Estimated by a model fitted to DFT

Calculations on a pair made of a silicon-on-nitrogen substitution and a zinc-on-aluminum substitution in 2H-AlN with surrogate HSE06 yield a complex binding energy ((Si(N)–Zn(Al))^{••••} formed from Si(N)^{••••} + Zn(Al)^{×}, positive means attraction) of 3.86 eV.

With surrogate HSE06, we obtain for a pair made of a sulfur-on-nitrogen substitution and an interstitial manganese atom in BN (F-43m, no. 216) a complex binding energy (neutral pair from neutral constituents, positive means attraction) of 1.68 eV.